Estimated by a model fitted to DFT

- gadolinium antimonide (100)/barium orthoplumbate (001) interface: ML-r2SCAN+rVV10 (remark: this method failed a lab check: work of separation) work of interfacial separation 1.75 J/m²
- aluminum(100)/Bi<sub>2</sub>MoO<sub>6</sub>(100) interface: ML-r2SCAN+rVV10 (remark: this method failed a lab check: work of separation) work of interfacial separation 1.04 J/m²
- scandium tantalate (11-1)/barium trisulfide (001) interface: ML-r2SCAN+rVV10 work of interfacial separation 0.72 J/m²
- Pmmn Ag3Sn(001) on Fm-3m LaTe(100): ML-r2SCAN+rVV10 work of interfacial separation 1.26 J/m²
- nickel(100)/lutetium titanate (100) interface: ML-r2SCAN+rVV10 (remark: this method failed a lab check: work of separation) work of interfacial separation 1.55 J/m²
- hafnium trisulfide (001)/barium metaplumbate (100) interface: ML-r2SCAN+rVV10 work of interfacial separation 0.7 J/m²
- C2/c Pd5B2(100) on Pnma Ir2Si(010): ML-r2SCAN+rVV10 work of interfacial separation 3.62 J/m²
- lithium(111)/Ni<sub>3</sub>Ge(110) interface: ML-r2SCAN+rVV10 work of interfacial separation 2.72 J/m²
- zirconium monogermanide (110)/mercuric fluoride (100) interface: ML-r2SCAN+rVV10 (remark: this method failed a lab check: work of separation) work of interfacial separation 3.47 J/m²
- bismuth oxybromide (001)/gadolinium scandate (001) interface: ML-r2SCAN+rVV10 work of interfacial separation 0.54 J/m²
- dinickel silicide (100)/Ca<sub>3</sub>SiO(100) interface: ML-r2SCAN+rVV10 (remark: this method failed a lab check: work of separation) work of interfacial separation 2.19 J/m²
- Pm-3m MgPd(110) on F-43m HoNiSb(110): ML-r2SCAN+rVV10 (remark: this method failed a lab check: work of separation) work of interfacial separation 2.21 J/m²
- Sr<sub>2</sub>Nb<sub>5</sub>O<sub>9</sub>(001)/thorium monotelluride (110) interface: ML-r2SCAN+rVV10 work of interfacial separation 1.66 J/m²
- SiC<sub>2</sub>N<sub>4</sub>(110)/magnesium metavanadate (001) interface: ML-r2SCAN+rVV10 work of interfacial separation 0.34 J/m²
- Li(110) on N-ended TaN(11−21) (ε-TaN structure): ML-r2SCAN+rVV10 (remark: this method has passed no lab check, and failed one on pairs that react) work of separation (WoS) 2.55 J/m²
- indium tantalate (010) covered by hafnium(0001): ML-r2SCAN+rVV10 (remark: this method failed a lab check: a work of adhesion's change between two substrates) work of separation (WoS) 3.33 J/m²